Estimated by a model fitted to DFT

Within surrogate r2SCAN+rVV10, a ScSi(010) [Cmcm]/Au(110) [Fm-3m] stack is found to have an ideal work of separation (W_sep) of 3.14 J/m2.